Estimated by a model fitted to DFT

[surrogate r2SCAN+rVV10] tetragonal Ti₅Se₄ (110) grown on tetragonal Sr₄P₂O (001) (remark: this method failed a lab check: work of separation): interface separation energy = 0.73 J m-2
[surrogate r2SCAN+rVV10] hexagonal Ti₂AlC (0001) grown on tetragonal Mn₂Au (110): interface separation energy = 3.63 J m-2
[surrogate r2SCAN+rVV10] hexagonal NbN (101̄2) grown on orthorhombic ScGe (111): interface separation energy = 2.93 J m-2
[surrogate r2SCAN+rVV10] hexagonal SrPd₅ (0001) grown on trigonal Ti₃O (101̄0): interface separation energy = 4.59 J m-2